Estimates, from a fitted model

Columns: ML-estimated total thermal conductivity [W/(m K)]; ML-estimated Youngs modulus [gigapascals]; ML-estimated formation enthalpy [eV per atom]
AgNaI2: 0.351 17.4 -0.9
AlY2K3O6: 2.16 113 -3.0
BaN (P6_3/mmc, hexagonal): 1.73 44.2 -0.63
SiSnHgSe4: 0.56 36.0 -0.45
Si4Bi2O11 (C2/c): 2.56 103 -2.6
Mg3Si2Te6: 1.94 41.4 -0.66
Al2Li3As3: 6.6 81 -0.72
Tl9SbS6: 0.384 22.2 -0.35